# Machine-learning estimates for known or invented materials (not first-principles results)

triclinic C18H36Y2O18Se6 [P-1] by ML-r²SCAN+rVV10 -> bulk modulus B_0 19.5 GPa
orthorhombic YBO3(100) on cubic GaAs(110) by ML-r²SCAN+rVV10 with HSE06 band edges -> E_v(YBO3) - E_v(GaAs) -3.62 eV
a-Al21N38Ni27Si14 by ML-r2SCAN (remark: a learned potential made the glass) -> ρ 4.37 g cm⁻³
AgNNa3 [C2/m] by ML-HSE06 -> estimated band-gap energy 0.00 eV
monoclinic Sr2Zn2As3 [C2/m], N_As defect by ML-HSE06 (remark: further charges may be stable) -> (0/−1) charge transition level above the VBM 0.49 eV
Sr2Pt4AgSi3 [P-4m2] by ML-r2SCAN -> intraband plasma frequency 4.64 eV
tetragonal HfH2(112) deposited on cuprite Cu2O(111) by ML-r²SCAN+rVV10 with HSE06 band edges (remark: this method failed a lab check) -> Schottky barrier to the conduction band 0.68 eV
orthorhombic Mg10Zr6Sc6Rh5 [Cmmm] by ML-r2SCAN -> bulk modulus B_0 67 GPa
tetragonal AuSe3Bi(110) surface [P42/mnm] by ML-r²SCAN+rVV10 -> WF 5.12 eV
monoclinic Li3Mg2Al3CdSe9 [Pm] by ML-HSE06 -> optical permittivity ε_opt 4.57
I4/m Ti4O5(100) on Fm-3m BaS(100) by ML-r²SCAN+rVV10 (remark: this method failed a lab check) -> ideal work of separation 0.92 J/m2
bcc Mo(110) deposited on rhombohedral BaGeF6(11-20) by ML-r²SCAN+rVV10 with HSE06 band edges (remark: this method failed a lab check) -> Schottky barrier to the conduction band 1.70 eV
double-layer NbSeS by ML-r²SCAN+rVV10 (remark: this method failed a lab check) -> W_sep 0.370 J/m2
tetragonal MoSi2(001) grown on half-Heusler LiAlGe(110), coincidence cell 2 by ML-r²SCAN+rVV10 (remark: this method failed a lab check) -> ideal work of separation 1.85 J/m2
a-As23Ge22Se9Te46 by ML-r²SCAN+D3 (remark: a learned potential made the glass) -> energy of formation 0.06 eV per atom
orthorhombic LaNiRu [Imma] by ML-r2SCAN -> estimated band-gap energy 0.00 eV
monoclinic SrGa4O7(001) on orthorhombic Ag2SiO3(001) by ML-r²SCAN+rVV10 with HSE06 band edges -> E_v(SrGa4O7) - E_v(Ag2SiO3) -1.19 eV
CaHfS3 [Pnma], Ag on Hf's site by ML-r²SCAN with HSE06 band edges (remark: further charges may be stable) -> (+1/0) charge transition level above the VBM 0.43 eV
a-Zr0.74Hf0.26OxNy (N/(N+O) = 0.4) by ML-r²SCAN+rVV10 (remark: a learned potential made the glass) -> Young's modulus 153 GPa
monoclinic SnTeIBr [P21/m] by ML-HSE06 -> estimated band-gap energy 1.30 eV
WSi2(110) contact to single-layer Bi2Se3 by ML-r²SCAN+rVV10 with HSE06 band edges (remark: this method failed a lab check) -> Schottky barrier to the conduction band -0.74 eV
crystalline WLuN2 on amorphous Al2O3 by ML-r2SCAN (remark: a learned potential made the glass) -> unrelaxed work of separation 1.51 J/m2
(Nd,In)O_x-inserted amorphous SiO2/HfO2 (inserted cations: 75% Nd, 25% In) by ML-r2SCAN (remark: a learned potential made the glass; this method failed a lab check; the HfO2 is largely crystalline) -> threshold voltage shift -0.490 V
monoclinic SrSeO4·2H2O [C2/c] by ML-r²SCAN+rVV10 (remark: without LO-TO splitting) -> highest-frequency Γ mode without LO–TO splitting 3644 cm^-1